Machine-learning estimates, not calculations

MAX-phase V2GaC(10-10)/3C-Ag(110) interface by ML-predicted r²SCAN+rVV10 -> work of separation W_sep 1.73 J/m2
NaCl-type protactinium nitride (111)/cubic silicon(111) interface by ML-predicted r²SCAN+rVV10 (remark: this method failed a lab check: work of separation) -> work of separation W_sep 3.12 J/m2
scheelite-type calcium tungstate (112)/rhombohedral bismuth telluride (0001) interface by ML-predicted r²SCAN+rVV10 -> work of separation W_sep 0.28 J/m2
Ir(111) on Li2O(111) (antifluorite structure) by ML-predicted r²SCAN+rVV10 (remark: this method failed a lab check: a work of adhesion's change between two substrates) -> work of separation W_sep 0.83 J/m2
tetragonal manganese aluminum (001)/β-Ta2N(11-2-1) interface by ML-predicted r²SCAN+rVV10 -> work of separation W_sep 4.17 J/m2
titanium disilicide (001) (Cmcm)/3C-Ag(110) interface by ML-predicted r²SCAN+rVV10 -> work of separation W_sep 1.93 J/m2
face-centered cubic platinum(110)/B3 beryllium telluride (111)B interface by ML-predicted r²SCAN+rVV10 (remark: this method failed a lab check: work of separation) -> work of separation W_sep 2.47 J/m2
cubic ScPd3(110)/cubic lithium telluride (111) interface by ML-predicted r²SCAN+rVV10 (remark: this method failed a lab check: work of separation) -> work of separation W_sep 1.49 J/m2
yellow thallium iodide (010)/high-temperature hexagonal barium aluminate (10-10) interface by ML-predicted r²SCAN+rVV10 -> work of separation W_sep 0.94 J/m2
tetragonal copper dialuminide (110)/γ-Ni(111) interface by ML-predicted r²SCAN+rVV10 -> work of separation W_sep 4.21 J/m2
cubic titanium nitride (100)/hexagonal ruthenium(0001) interface by ML-predicted r²SCAN+rVV10 -> work of separation W_sep 2.77 J/m2
cubic YPt3(100)/cubic gallium antimonide (100) interface by ML-predicted r²SCAN+rVV10 (remark: this method failed a lab check: work of separation) -> work of separation W_sep 2.89 J/m2
orthorhombic barium zinc oxysulfide (010)/tetragonal barium titanate (210) interface by ML-predicted r²SCAN+rVV10 -> work of separation W_sep 0.82 J/m2
monoclinic gallium telluride (20-1)/orthorhombic AlGaN2(010) [wurtzite (10-10)] interface by ML-predicted r²SCAN+rVV10 -> work of separation W_sep 0.34 J/m2
P63/mmc Nb2AlC(10-10) on P-3m1 MgCl2(0001) by ML-predicted r²SCAN+rVV10 (remark: this method failed a lab check: work of separation) -> work of separation W_sep 0.32 J/m2
tetragonal HgCdTe2(112) [zincblende (110)]/rhombohedral RbHoSe2(10-14) interface by ML-predicted r²SCAN+rVV10 -> work of separation W_sep 0.37 J/m2